A fitted model's guesses for possibly hypothetical materials (not calculations):

According to ML-r2SCAN+rVV10, tetragonal BiIr3TiHf2Sb2 (I-4m2, No. 119) has a CBM effective mass of 0.6 mₑ. According to ML-DFT (r2SCAN), monoclinic Ca2SnO8H8 (P21/c, No. 14) has a CBM effective mass of 0.5 mₑ. At the ML-DFT (r2SCAN) level, monoclinic ZnYB5O10 (Pc, No. 7) shows a CBM effective mass of 0.8 mₑ. According to ML-r2SCAN+rVV10, Cs3As2Br9 (Ia-3) has a CBM effective mass of 0.5 mₑ. At the ML-DFT (r2SCAN) level, tetragonal Mg3Li3NaH10 (I4/mmm, No. 139) shows a CBM effective mass of 0.5 mₑ. According to ML-DFT (r2SCAN), K2HfTe3O12 (R-3m) has a CBM effective mass of 0.5 mₑ. At the ML-DFT (r2SCAN) level, tetragonal V2BiTbO8 (I-4m2, No. 119) shows a CBM effective mass of 1.6 mₑ. At the ML-r2SCAN+U level, cubic TlRbFr2F6 (Fm-3m, No. 225) shows a CBM effective mass of 0.7 mₑ.